Estimates, from a fitted model

Each compound, then its ML-estimated high-frequency dielectric constant
Mn3In2N4: 8.8
Na2EuSc2Te5: 7.9
NiCaO3: 6.9
V3NO6: 5.3